# Learned estimates of DFT results for known or invented materials (not calculations)

[ML-r2SCAN+rVV10] InSb2Te in C2/m, (31-1) surface: γ_surf = 0.38 J m-2
[ML-r2SCAN] Cd4ZnS5 in R3m, (11-20) surface: VBM depth below vacuum = 6.26 eV